Surrogate-model predictions

TlInSe₂(110)/Ge(100) interface / ML-estimated r2SCAN+rVV10 / ideal work of separation (W_sep) 0.9 J/m2
Pm-3m ZrIr3(110) on Cmm2 V2MoO8(010) / ML-estimated r2SCAN+rVV10 (remark: this method failed a lab check: work of separation) / ideal work of separation (W_sep) 2.85 J/m2
LuRh₂(110)/Gd₂O₃(110) interface / ML-estimated r2SCAN+rVV10 (remark: this method failed a lab check: work of separation) / ideal work of separation (W_sep) 2.07 J/m2
La(111)/ilmenite-type ZnTiO₃(0001) interface / ML-estimated r2SCAN+rVV10 (remark: this method failed a lab check: a work of adhesion's change between two substrates) / separation work 2.21 J/m2
NbIr(100)/Ag₂SeO₄(001) interface / ML-estimated r2SCAN+rVV10 (remark: this method failed a lab check: work of separation) / ideal work of separation (W_sep) 4.25 J/m2
Fe₂B(211)/ZnSnF₆(112̄0) interface / ML-estimated r2SCAN+rVV10 (remark: this method failed a lab check: work of separation) / ideal work of separation (W_sep) 0.98 J/m2
Sc(0001) on TiO2(001) (brookite structure) / ML-estimated r2SCAN+rVV10 (remark: this method failed a lab check: a work of adhesion's change between two substrates) / separation work 2.88 J/m2
Ni₃B(001)/TaGe₂(101̄0) interface / ML-estimated r2SCAN+rVV10 / ideal work of separation (W_sep) 4.44 J/m2
Pm-3m SrHg(100) on Pbcn Rh2S3(100) / ML-estimated r2SCAN+rVV10 (remark: this method failed a lab check: work of separation) / ideal work of separation (W_sep) 2.71 J/m2
ZnAs(001)/HfSe₃(101) interface / ML-estimated r2SCAN+rVV10 / ideal work of separation (W_sep) 0.44 J/m2
Nb₂₁S₈(100)/HfSiS(001) interface / ML-estimated r2SCAN+rVV10 / ideal work of separation (W_sep) 1.93 J/m2
Bi₂Te₃(0001)/KH(110) interface / ML-estimated r2SCAN+rVV10 / ideal work of separation (W_sep) 0.31 J/m2
Nb₂GaC(0001)/ZrB₂(101̄1) interface / ML-estimated r2SCAN+rVV10 / ideal work of separation (W_sep) 4.4 J/m2
fcc Co(111)/cubic CsPbBr₃(100) interface / ML-estimated r2SCAN+rVV10 (remark: this method failed a lab check: work of separation) / ideal work of separation (W_sep) 1.09 J/m2
Mo₃Ge(111)/Ta(100) interface / ML-estimated r2SCAN+rVV10 / ideal work of separation (W_sep) 4.81 J/m2
Nb₂GaC(0001)/Li(111) interface / ML-estimated r2SCAN+rVV10 / ideal work of separation (W_sep) 2.11 J/m2
YSe(100)/InGaO₃(112̄0) interface / ML-estimated r2SCAN+rVV10 (remark: this method failed a lab check: work of separation) / ideal work of separation (W_sep) 2.46 J/m2
I4/mmm Pt2Si(112) on Fm-3m PrH2(111) / ML-estimated r2SCAN+rVV10 / ideal work of separation (W_sep) 2.35 J/m2
monoclinic MoO₂(010)/GaF₃(0001) interface / ML-estimated r2SCAN+rVV10 (remark: this method failed a lab check: work of separation) / ideal work of separation (W_sep) 1.58 J/m2
MgMoO₄(110)/MgSiAs₂(110) interface / ML-estimated r2SCAN+rVV10 / ideal work of separation (W_sep) 0.65 J/m2
CuS(0001)/RbNdS₂(0001) interface / ML-estimated r2SCAN+rVV10 (remark: this method failed a lab check: work of separation) / ideal work of separation (W_sep) 0.41 J/m2
V₃Ge(110)/NiAl(110) interface / ML-estimated r2SCAN+rVV10 / ideal work of separation (W_sep) 4.25 J/m2
HoTl(100)/V₂O₅(001) interface / ML-estimated r2SCAN+rVV10 (remark: this method failed a lab check: work of separation) / ideal work of separation (W_sep) 4.61 J/m2
Cu(001)/X2 oxyorthosilicate-type Y₂SiO₅(001) interface / ML-estimated r2SCAN+rVV10 (remark: this method failed a lab check: a work of adhesion's change between two substrates) / separation work 1.03 J/m2
Ca(001)/Sr-terminated orthorhombic perovskite-type SrSnO₃(010) interface / ML-estimated r2SCAN+rVV10 (remark: this method failed a lab check: a work of adhesion's change between two substrates) / separation work 1.05 J/m2
I4/mcm Mo2B(211) on Pm-3m SrTl(100) / ML-estimated r2SCAN+rVV10 / ideal work of separation (W_sep) 2.33 J/m2
Pd(111)/Ta-terminated TaN(0001) (ε-TaN type) interface / ML-estimated r2SCAN+rVV10 (remark: this method has passed no lab check, and failed one on pairs that react) / separation work 5.67 J/m2
NbAs(101)/WSi₂(110) interface / ML-estimated r2SCAN+rVV10 / ideal work of separation (W_sep) 2.91 J/m2
SrY₂O₄(001)/CaIn₂P₂(0001) interface / ML-estimated r2SCAN+rVV10 / ideal work of separation (W_sep) 1.17 J/m2
Nb₂O₅(100)/CdAs₂(110) interface / ML-estimated r2SCAN+rVV10 / ideal work of separation (W_sep) 0.76 J/m2
Ag(111)/CuGaSe₂(110) interface / ML-estimated r2SCAN+rVV10 (remark: this method failed a lab check: work of separation) / ideal work of separation (W_sep) 0.96 J/m2
R-3m Sb(0001) on P42/mnm IrO2(110) / ML-estimated r2SCAN+rVV10 / ideal work of separation (W_sep) 1.24 J/m2